Estimated by a model fitted to DFT

| crystal | symmetry | case | method | remark | result |
|---|---|---|---|---|---|
| anatase TiO2 | - | complex of the K-on-Ti substitution and a single Ta atom replacing Ti at nearest-neighbour separation | ML-predicted HSE06 | shallow levels aren't counted | +1/0 level, VBM-referenced 1.11 eV |
| c-BAs | - | complex of Fe substituting for B and Br occupying one As site at nearest-neighbour separation | ML-estimated HSE06 | - | binding energy for Br_As(0) + Fe_B(-1) → Br_As–Fe_B(-1) 0.91 eV |
| monoclinic HfO2 | - | complex of Ba on the Hf sublattice and Te substituting for O at nearest-neighbour separation | estimated HSE06 | - | binding energy of the complex formed via Ba_Hf(0) + Te_O(+4) → Ba_Hf–Te_O(+4) 3.94 eV |
| diamond-cubic Ge | - | interstitial Co next to interstitial Li | ML-estimated HSE06 | shallow levels aren't counted | +2/0 level relative to the VBM 0.65 eV |
| wurtzite GaN | - | nearest-neighbor pair of a Mn atom at an interstitial site and B replacing a Ga atom | ML-predicted HSE06 | - | reaction energy gain for B_Ga(0) + Mn_i(+3) → B_Ga–Mn_i(+3) 1.45 eV |
| θ-Al2O3 | - | single Al vacancy paired with a single Al vacancy at nearest-neighbour distance | ML-estimated HSE06 | - | binding energy (positive if they attract) (Fermi level at the conduction band's bottom) -2.32 eV |
| ZrO2 | - | As_Zr-V_Zr pair, q = -3, monoclinic | estimated r2SCAN | - | long-range migration barrier 3.41 eV |
| HfZrO4 | Pc | diffusing Sr interstitials in charge state +2, ordered ferroelectric | estimated HSE06 | - | long-range migration barrier 1.89 eV |